{"formula": "bilayer of Nb2P6Br", "xc": "ML-r2SCAN+rVV10", "remark": "this method failed a lab check", "reversible work of separation per unit interface area [J m⁻²]": 0.347}
{"formula": "bilayer of Th5P2I4", "xc": "ML-r2SCAN+rVV10", "remark": "this method failed a lab check", "reversible work of separation per unit interface area [J m⁻²]": 0.277}
{"formula": "bilayer of CaNiP2Se6", "xc": "ML-r2SCAN+rVV10", "remark": "this method failed a lab check", "reversible work of separation per unit interface area [J m⁻²]": 0.251}
{"formula": "bilayer of ZrNI", "xc": "ML-r2SCAN+rVV10", "remark": "this method failed a lab check", "reversible work of separation per unit interface area [J m⁻²]": 0.261}
{"formula": "bilayer Ta2PtSe6", "xc": "ML-r2SCAN+rVV10", "remark": "this method failed a lab check", "reversible work of separation per unit interface area [J m⁻²]": 0.343}
{"formula": "bilayer of Cr3Se4", "xc": "ML-r2SCAN+rVV10", "remark": "this method failed a lab check", "reversible work of separation per unit interface area [J m⁻²]": 0.368}
{"formula": "bilayer of VI2", "xc": "ML-r2SCAN+rVV10", "remark": "this method failed a lab check", "reversible work of separation per unit interface area [J m⁻²]": 0.206}
{"formula": "bilayer CrI3", "xc": "ML-r2SCAN+rVV10", "remark": "this method failed a lab check", "reversible work of separation per unit interface area [J m⁻²]": 0.212}
{"formula": "bilayer of La2AsBr2", "xc": "ML-r2SCAN+rVV10", "remark": "this method failed a lab check", "reversible work of separation per unit interface area [J m⁻²]": 0.203}
{"formula": "bilayer of Ta2S", "xc": "ML-r2SCAN+rVV10", "remark": "this method failed a lab check", "reversible work of separation per unit interface area [J m⁻²]": 0.622}
{"formula": "bilayer of NbCoTe2", "xc": "ML-r2SCAN+rVV10", "remark": "this method failed a lab check", "reversible work of separation per unit interface area [J m⁻²]": 0.372}
{"formula": "bilayer of SbI3", "xc": "ML-r2SCAN+rVV10", "remark": "this method failed a lab check", "reversible work of separation per unit interface area [J m⁻²]": 0.192}
{"formula": "bilayer of TaTiS3", "xc": "ML-r2SCAN+rVV10", "remark": "this method failed a lab check", "reversible work of separation per unit interface area [J m⁻²]": 0.370}
{"formula": "bilayer of Ta3CrS8", "xc": "ML-r2SCAN+rVV10", "remark": "this method failed a lab check", "reversible work of separation per unit interface area [J m⁻²]": 0.348}
{"formula": "bilayer Mn2Si2O5(OH)4 (space group 1)", "xc": "ML-r2SCAN+rVV10", "remark": "this method failed a lab check", "reversible work of separation per unit interface area [J m⁻²]": 0.450}
{"formula": "bilayer CdC4N2H4Cl2", "xc": "ML-r2SCAN+rVV10", "remark": "this method failed a lab check", "reversible work of separation per unit interface area [J m⁻²]": 0.323}